Estimated by a model fitted to DFT

ML-HSE06 gives Si at a site normally held by Ti paired with the Mg_Ti substitutional defect at nearest-neighbour distance in rutile (TiO2) a charge-conserving binding energy for Mg_Ti(0) + Si_Ti(0) → Mg_Ti–Si_Ti(0) of 0.43 eV.
surrogate r²SCAN predicts that vanadium hopping between interstitial positions in zinc-blende CdTe (q=+2) has a migration barrier of 0.95 eV.
surrogate HSE06 predicts that Te on Si's site next to interstitial Mn in silicon has a complex binding energy, Te_Si(+1) + Mn_i(0) → Te_Si–Mn_i(+1) of 0.92 eV.
surrogate HSE06 gives the Zn_Si-O_i complex in α-quartz SiO2 a binding energy (positive if they attract) (Zn_Si(-2) + O_i(-2) → Zn_Si–O_i(-4)) of -2.33 eV.
surrogate r2SCAN gives Zn_i in the +2 charge state in ZrSiO4 (zircon-type) a kinetic barrier to long-range diffusion of 0.06 eV.
ML-HSE06 predicts that the As_Hf substitutional defect immediately neighbouring one C atom in place of a host O atom in HfO2 (Pca21) has a defect-pair binding energy for As_Hf(+1) + C_O(+4) → As_Hf–C_O(+5) of 1.86 eV.
ML-estimated HSE06 gives In on Zn's site next to Si on Zn's site in zinc-blende ZnSe (remark: shallow levels aren't counted) a transition level above valence band (+3/+1) of 1.59 eV.
surrogate HSE06 predicts that interstitial Fe as a nearest neighbour of interstitial Cu in beta-Ga2O3 (remark: shallow levels aren't counted) has a +2/+1 thermodynamic level below the CBM of 0.9 eV.
ML-estimated HSE06 gives Sn at a site normally held by Si directly beside substitutional Ti on the Hf site in HfSiO4 (I41/amd) (remark: shallow levels aren't counted) a location of ε(-1/-3) above the valence band edge of 5.95 eV.
surrogate HSE06 predicts that the Mo_Cu-Be_i pair in cuprite (Cu2O) has a binding energy evaluated at the valence band's top of -1.12 eV.
ML-predicted HSE06 predicts that Sc on Ga's site next to W on Ga's site in alpha-GaN has a pair binding energy at total charge +1 of 0.17 eV.
ML-predicted r2SCAN gives interstitially diffusing Ta carrying total charge +2 in SiC (4H) a migration barrier of 2.18 eV.
ML-predicted HSE06 gives Nb on the Al site next to Zr on the Al site in 2H-AlN (remark: shallow levels aren't counted) a transition level above valence band (+3/+2) of 2.31 eV.
ML-HSE06 gives the 1NN complex of the Sc_Si substitutional defect with C substituting for N in β-Si3N4 a binding energy for E_F pinned at the valence band's top of 0.94 eV.
surrogate r2SCAN gives Be-site Nb with an adjacent Be vacancy with charge +1 in wurtzite BeO a migration barrier of 2.66 eV.
ML-estimated HSE06 predicts that a single Bi atom replacing Ge immediately neighbouring a single Ni atom replacing Ge in germanium (remark: shallow levels aren't counted) has a thermodynamic charge transition level (+1/-1) from the valence band of 0.1 eV.
ML-HSE06 gives Ge on In's site next to W on In's site in InGaZnO4 (P2/m) (an ordered alloy) (remark: shallow levels aren't counted) a location of ε(+3/+2) above the valence band edge of 2.41 eV.
surrogate HSE06 gives Fe migration by the vacancy mechanism in ZrO2 (P21/c) (monoclinic, on Zr's site, paired with a vacancy of Zr, charge -4) a rate-limiting migration barrier of 2.35 eV.
estimated HSE06 gives I occupying one As site directly beside the N-on-As substitution in zinc-blende AlAs a neutral binding energy of 0.41 eV.
ML-predicted r2SCAN predicts that Sr hopping via vacancies in GaSb (F-43m) (zinc-blende, on Ga's site, paired with a vacancy of Ga, charge +2) has a migration barrier of 1.97 eV.
ML-predicted HSE06 gives a Zn_Ge substitution beside Ga at an O site in rutile GeO2 (remark: shallow levels aren't counted) a transition level above valence band (-1/-2) of 3.33 eV.
surrogate HSE06 predicts that B on Ca's site next to interstitial H in fluorite CaF2 (remark: shallow levels aren't counted) has an energy of the +2/0 transition below the conduction band bottom of 4.69 eV.
ML-r2SCAN predicts that Ni-site O with an adjacent Ni vacancy in Ni (fcc) has a hopping barrier for long-range diffusion of 1.11 eV.
estimated HSE06 gives diffusing Ge interstitials [+2] in α-Al2O3 a migration enthalpy of 2.4 eV.
ML-HSE06 predicts that a complex of an As_Si substitution and a Ca_Ge substitution in zinc-blende SiGe (an ordered alloy) (remark: shallow levels aren't counted) has a (+1/0) level measured from the valence band maximum of 0.18 eV.
ML-estimated HSE06 predicts that S hopping via vacancies in SnO (P4/nmm) (tetragonal, on O's site, paired with a vacancy of O, charge 0) has a migration barrier of 2.11 eV.
surrogate HSE06 gives a nearest-neighbor pair of an Y atom occupying a Ga site and C replacing a Ga atom in zinc-blende GaAs a binding energy (Fermi level at the valence band's top) of 0.38 eV.
estimated HSE06 gives a complex of N occupying one B site and the Ga-on-B substitution at nearest-neighbour separation in bulk hexagonal BN an energy lowering upon pairing, Ga_B(-1) + N_B(0) → Ga_B–N_B(-1) of 1.16 eV.
estimated HSE06 gives the 1NN complex of Zn at a site normally held by Mg with the Ca-on-Mg substitution in periclase (MgO) a binding energy (positive if they attract) (Ca_Mg(0) + Zn_Mg(-1) → Ca_Mg–Zn_Mg(-1)) of 0.13 eV.
ML-HSE06 gives one Hf atom in an interstitial position with substitutional Ge on the Zr site as its nearest neighbour in HfZrO4 (Pc) (an ordered alloy) (remark: shallow levels aren't counted) an energy of the 0/-1 transition above the valence band top of 4.83 eV.
ML-HSE06 predicts that the nearest-neighbour configuration of one Te atom in place of a host O atom and Hf substituting for La in hexagonal La2O3 (P-3m1) has an association energy for Hf_La(-1) + Te_O(0) → Hf_La–Te_O(-1) of 1.11 eV.
surrogate HSE06 predicts that In on the Mo sublattice paired with P at a site normally held by S at nearest-neighbour distance in 2H-MoS2 (P63/mmc) has a binding energy (Fermi level at mid-gap) of -0.62 eV.